## Cu₅Al in #65
ML-DFT-r2SCAN results
rms band velocity at the Fermi level: 11 ×10⁵ m/s

## Y₆GeTeS₃ in #63
ML-DFT-r2SCAN results
ε2 at 0.75 eV excluding the intraband (Drude) term: 37